Estimates for ideal, clean interfaces

surrogate r2SCAN+rVV10 gives Bi2Ir2O7(100) on a FeSi(110) substrate (remark: this method failed a lab check: work of separation) a work of interfacial separation of 2.41 J m-2.

surrogate r2SCAN+rVV10 predicts that Pnnm Pd2B(010) on I41/amd HfSiO4(110) (remark: this method failed a lab check: work of separation) has a work of interfacial separation of 1.11 J m-2.

surrogate r2SCAN+rVV10 gives CuTe(001) on a MgBr2(0001) substrate (remark: this method failed a lab check: work of separation) a work of interfacial separation of 0.21 J m-2.

surrogate r2SCAN+rVV10 predicts that WC(10-10) on an Ir4Si5(001) substrate has a work of interfacial separation of 3.67 J m-2.

surrogate r2SCAN+rVV10 gives Pm-3n V3Si(100) on P63mc CdSe(11-20) (remark: this method failed a lab check: work of separation) a work of interfacial separation of 1.93 J m-2.

surrogate r2SCAN+rVV10 gives Fm-3m ScSe(100) on Pnma Ru4Si3(001) a work of interfacial separation of 2.47 J m-2.

surrogate r2SCAN+rVV10 predicts that MoSi2(001) on a CaZnF4(001) substrate (remark: this method failed a lab check: work of separation) has a work of interfacial separation of 0.69 J m-2.

surrogate r2SCAN+rVV10 predicts that Y2Si2O7(110) on a Ge(110) substrate has a work of interfacial separation of 0.64 J m-2.

surrogate r2SCAN+rVV10 predicts that body-centered cubic W(110) on a Mo3Te4(10-11) substrate has a work of interfacial separation of 2.13 J m-2.

surrogate r2SCAN+rVV10 predicts that Y2C3(110) on a RuAl(110) substrate has a work of interfacial separation of 2.81 J m-2.

surrogate r2SCAN+rVV10 predicts that trigonal Pr2O3(0001) on a KDyS2(0001) substrate has a work of interfacial separation of 0.42 J m-2.

surrogate r2SCAN+rVV10 predicts that P6/mmm NbB2(10-11) on P63/mmc Ru(0001) has a work of interfacial separation of 4.22 J m-2.